# ML estimates for materials that may not exist

ML-HSE06 gives the (102) surface of rubidium ruthenate [Pnma] (from the bulk band edges) an ionization energy of 5.37 eV.